tetragonal cesium lutetium fluoride (CsLuF₄) in #141 by ML-HSE06, on the structure from r²SCAN → ε∞ (HSE06) 2.20
junction between β-Al₁.₅In₀.₅O₃ and β-Al₀.₅Ga₁.₅O₃, pseudomorphic on β-Ga₂O₃(010) by an ML model of a dielectric-dependent hybrid+SOC (remark: this method failed a lab check) → conduction band offset (β-Al₀.₅Ga₁.₅O₃ relative to β-Al₁.₅In₀.₅O₃) -0.32 eV
crystalline IrNi/a-SiO₂ stack by ML-r2SCAN (remark: a learned potential made the glass) → unrelaxed work of separation 0.61 J/m2
BaGa/a-SiO₂ stack by ML-r2SCAN (remark: a learned potential made the glass) → unrelaxed work of separation 2.10 J/m2
rhombohedral magnesium manganese selenide (MgMnSe₂) in #166 by ML-r²SCAN+U and HSE06 → ε(0) 19.9
monoclinic RbEuPS₄ in #11 by ML-r²SCAN+rVV10 → electron band mass 0.84 mₑ
Ni(O) alloy at 900 K by ML-r2SCAN → Gibbs free energy of grain boundary segregation -1.26 eV
hexagonal Bi₂Au₁₂Zn₇ intermetallic in #174 by ML-r2SCAN → plasma energy 4.53 eV
hexagonal Te₄Se₆Br₅ in #174 by ML-r²SCAN+rVV10 → effective hole mass 3.3 mₑ
orthorhombic Ag₂TiPt₂In₃ intermetallic in #38 by ML-r2SCAN → E_form -0.40 eV/atom
glassy As₂₅Si₁₇Te₃₁S₂₇ by ML-HSE06 (remark: a learned potential made the glass) → predicted gap without tail states 1.97 eV
glassy 76.5ZnO–13.6Li₂O–9.9B₂O₃ (mol%) by ML-r²SCAN+rVV10 (remark: a learned potential made the glass) → Young's modulus E 78 GPa